Machine-learning estimates, not calculations

| formula | functional | remark | ideal work of separation (W_sep) [J/m²] |
|---|---|---|---|
| ScSe(100) on an Au(111) substrate | estimated r²SCAN+rVV10 | - | 1.85 |
| MnPt(001) on a Sb2Se3(100) substrate | estimated r²SCAN+rVV10 | this method failed a lab check: work of separation | 2.01 |